Within ML-r²SCAN+U, Fe13Ti7O30 (space group No. 1) is found to have a K0 of 189 GPa.